At the ML-DFT-HSE06 level, CaAgSeCl [R-3m] shows an estimated spin-orbit-corrected direct band-gap energy of 2.52 eV.
According to ML-r2SCAN+rVV10, NaPuGe2Cl8 [P-1] has a saturation magnetization of 0.184 T.
According to ML-r2SCAN+rVV10, LiBa3Pb3 [C2/m] has an imaginary part of the interband dielectric function at 0.75 eV of 11.1.
According to ML-r2SCAN+rVV10, Rb3LaZn6Se4Cl10 [P3m1] has an estimated spin-orbit-corrected direct band-gap energy of 2.95 eV.
At the ML-r2SCAN+rVV10 level, Zn2YAlTe4 [I-42m] shows a SOC-corrected formation energy of -0.67 eV per atom.
According to ML-r2SCAN shifted to the HSE06 gap + SOC, GeAc2Se4 [I-42d] has a direct-transition absorption coefficient α(589 nm) of 0.9 per μm.
According to ML-DFT-r2SCAN, ThGaSi [P-6m2] has a mass density of 8.52 g/cm3.
According to ML-DFT-r2SCAN, SmHfTi4GeNbO16 [P1] has an atomic volume of 11.4 Å³/atom.
According to ML-r2SCAN+U, NaPbP2O7 [P21/c] has an estimated logarithmic volume derivative of the minimum direct bandgap of -0.83 eV.
According to ML-DFT-r2SCAN, TlYMnWO6 [P21] has an E(lowest non-FM order) − E(FM) of -16 meV per magnetic atom.
According to ML-r2SCAN+rVV10, monoclinic MoO2(010) grown on rhombohedral MoB2(10-14), lattice match 2 has a work function of MoO2 minus that of MoB2 of 1.22 eV.
According to ML-r2SCAN+rVV10, Ti3Ru3SiP2 [P-62m] has a Young's modulus E of 303 GPa.
At the ML-DFT-r2SCAN level, Ta2Nb2Ni2Pt3 [Cmmm] shows a lowest-energy plasmon of 14.6 eV.
At the ML-DFT-r2SCAN level, scandium metaphosphate [Cc] (300 K) shows a median lifetime of heat-carrying phonons of 2.74 ps.
At the ML-DFT-r2SCAN level, Na7Ce7PuAgP8O8 [R3m] shows an imaginary part of the interband dielectric function at 2 eV of 4.88.
According to ML-DFT-r2SCAN, Rh6PdPt [P4/mmm] has a real part of the dielectric constant at a wavelength of 633 nm of -33.2.
At the ML-DFT-r2SCAN level, Sr2EuNi3O7 [Pmmm] shows a magnetic moment of 0.192 μ_B/atom.
According to ML-DFT-r2SCAN, Na2Mo(OH)6 [P21/c] has a phonon free energy F_ph(600 K) of 66 meV per atom.
At the ML-r2SCAN+rVV10 level, Pd2SnTe3 [P-3m1] shows a R at λ = 550 nm of 68.3 %.
At the ML-DFT-r2SCAN level, Cu3AgIr4F20 [Cc] shows a Young's modulus E of 47.6 GPa.
At the ML-DFT-r2SCAN level, CaNiRuPd2 [P3121] shows a ħω_p (max) of 3.53 eV.
According to ML-DFT-HSE06, N on O's site in RbTaO3 [R3m] (remark: further charges may be stable) has a (0/-) charge transition level below the CBM of 2.41 eV.
At the ML-r2SCAN+U level, ZrMn2CdTe2O12 [P312] shows a VB1–VB2 splitting in the spin channel of the VBM of 0.043 eV.
At the ML-DFT-r2SCAN level, FePdPt4 [Pmmm] shows a maximum local spin magnetic moment μ_spin within a sphere of 3.43 μ_B.